Approximate values from a learned model for known or invented materials.

When a native Ga interstitial (Ga_i) in Ga2InP3 (Cc, no. 9) is calculated with ML-r2SCAN+rVV10 with HSE06 band edges (remark: further charges may be stable), the ε(+/0) − E_v is 2.05 eV. When Ta alloyed with V (T = 800 K) is calculated with ML-DFT (r2SCAN), the Gibbs energy of GB segregation is -0.35 eV. When Al3Cr2Ga3O12 (Pna21) is calculated with ML-hybrid DFT (HSE06), the estimated energy gap is 4.72 eV. When the (110) surface of VRh2Te2 (I41/amd, no. 141) is calculated with ML-r2SCAN+rVV10, the surface energy γ is 0.78 J m⁻². We ran ML-r2SCAN+U on InGa2SiO6 (C2/c) and found that its conduction-band effective mass is 1.70 m₀. When an isolated Ru impurity in Tc (technetium) (Fm-3m, no. 225) is calculated with ML-DFT (r2SCAN), the heat of solution with respect to the pure elemental solute is -0.21 eV. We ran ML-DFT (r2SCAN) on the (102) surface of BaErIn6 (P4/mmm) and found that its vacuum work function is 3.56 eV. We ran ML-DFT (r2SCAN) on the (0001) surface of Ir2Li3H9 (P63/mmc, no. 194) and found that its ionisation energy is 4.84 eV. When In2C3O9 (R32, no. 155) is calculated with ML-DFT (r2SCAN), the G is 27.5 GPa. We ran ML-DFT (r2SCAN) on Np3KCs2O12 (R-3m, no. 166) and found that its G is 22.6 GPa. We ran an ML model of the study of adsorption in HSE06 (starting from r2SCAN's structures) on the (02-21) surface of CaPd5C3 (P3) and found that its N adsorption energy (HSE06) is -0.07 eV. When the (310) surface of Zn20Co2Zr (Fd-3m, no. 227) is calculated with ML-RPBE, the RPBE ΔE_ads(*O) is -1.10 eV. When the (110) surface of K2TiSi2O7 (P42/nmc) is calculated with ML-DFT (r2SCAN), the surface energy γ is 0.89 J m⁻². When CoAsTe (P21/c) is calculated with ML-DFT (r2SCAN), the E_f is -0.22 eV atom⁻¹. We ran ML-r2SCAN+rVV10 on PTeSe3 (P21/c, no. 14) and found that its E_f is 0.01 eV atom⁻¹. We ran ML-r2SCAN+rVV10 on monolayer SnS on Cd(0001) and found that its W_ad (unrelaxed) is 0.52 J m⁻².